crystal  symmetry  system  method  predicted surface band gap [eV]
Tl2AuTaS4  Fddd, No. 70  (100) face  ML-r2SCAN+rVV10  1.82
Ca3Fe2O5Cl2  I4/mmm, No. 139  (103) face  ML-r2SCAN+U+rVV10  1.91